The (10-17) surface plane of Cu5Rh3 (R-3m) was studied in ML-DFT-r2SCAN, where its work function Φ equals 4.9 eV.
The (221) surface plane of CLa3Se2 (C2/c) was studied in ML-r²SCAN+rVV10, where its work function Φ equals 2.4 eV.
Within ML-r²SCAN+rVV10, the (01-18) surface of K2Ba3Ag18 (R-3m) is found to have a work function Φ of 3.1 eV.
The (105) surface plane of MoSi (I41/amd) was studied in ML-DFT-PBEsol, where its work function Φ equals 4.6 eV.